Machine-learning estimates, not calculations

{"formula": "MgB2(10−11) (aluminium diboride structure)/Ag(001) interface", "xc": "ML-estimated r2SCAN+rVV10", "remark": "this method has passed no lab check, and failed one on pairs that react", "interfacial cleavage energy [J/m2]": 2.02}
{"formula": "BaMoO3(100) on a CaTe(100) substrate", "xc": "ML-estimated r2SCAN+rVV10", "remark": "this method failed a lab check: work of separation", "work of separation (WoS) [J/m2]": 0.89}
{"formula": "Nb(100) on a Zr5Al3C(10-10) substrate", "xc": "ML-estimated r2SCAN+rVV10", "work of separation (WoS) [J/m2]": 3.54}
{"formula": "PdSi(111) (MnP structure)/Ru(0001) interface", "xc": "ML-estimated r2SCAN+rVV10", "remark": "this method has passed no lab check, and failed one on pairs that react", "interfacial cleavage energy [J/m2]": 3.69}